Throughout this document, values are a machine-learned model's estimates of what the named functional would produce, not calculations or measurements. Some random noise has been added.

The estimated r2SCAN+rVV10 prediction for the work of separation (relaxed, with the impurity staying on whichever surface gives the lower energy) of Mo(110) on CaO(110) (rock salt structure) with Cl at 0.22 monolayer coverage trapped beneath the film (remark: this method failed a lab check: a work of adhesion's change between two substrates) is 0.7 J/m².
Note on Ta at a site normally held by Ge immediately neighbouring one Nb atom in place of a host Ge atom in SiGe, ordered as zinc blende (the real alloy is random): neutral-state binding energy with estimated HSE06 is 1.35 eV.
Our estimated HSE06 estimate of the defect-defect binding energy for a vacancy on the Mo sublattice in the first coordination shell of Zn at a site normally held by Mo in monolayer MoS2 (remark: all defects neutral) is 0.56 eV.
The estimated HSE06 functional places the complex binding energy (sum of the two neutral formation energies minus that of the neutral pair) for a complex of one Sc atom in an interstitial position and Sc occupying one Si site at nearest-neighbour separation in SiC (P63mc) at 3.2 eV.
At the estimated r2SCAN level, the bulk-to-interface segregation energy for an interface between Be (hcp) and Si(110) containing an interstitial H atom (remark: an idealized interface) is -1.2 eV.
The estimated r2SCAN functional places the solute segregation energy (energy with the dopant at its preferred interface site less that with it in the semiconductor) for the Zr2Cu/Si(001) heterointerface hosting the Cr_i defect (remark: an idealized interface) at -2.1 eV.
For a complex of As on the Ge sublattice and the Nb interstitial at nearest-neighbour separation in germanium, estimated HSE06 gives the binding energy (separated minus paired, all defects neutral) as 0.2 eV.
The value we adopt for the estimated HSE06 pair binding energy (energy of the isolated neutral defects minus that of the neutral pair) of the 1NN complex of an adsorbed Pd atom with the F adatom in monolayer WSe2 is 2.9 eV.
In estimated r2SCAN+rVV10, the relaxed separation work (lower of the values for leaving the impurity on the film or on the substrate) associated with an interface holding H impurities at 9.7e14 cm⁻² between Rh(001) and SiO2(0001) (quartz structure) (remark: this method failed a lab check: a work of adhesion's change between two substrates) is 0.39 J/m2.
